According to ML-r²SCAN, Fe₃S₂Se₄ in Pm has an E_form of -0.3 eV/atom.
According to ML-r²SCAN+rVV10, AlCo₃Ga₆O₁₄ in P4₃32 has a shear modulus G of 91 GPa.
According to ML-r²SCAN, the Mg₃Sr/a-HfO₂ interface, with 2 O/nm² at the interface (remark: a learned potential made the glass; this method failed a lab check) has a WF_eff of 3.3 eV.
At the ML-r²SCAN with HSE06 band edges level, zirconium substituting for lanthanum in double perovskite La₂O₆PtZn (remark: further charges may be stable) shows an ε(0/1−) − E_v of 2.5 eV.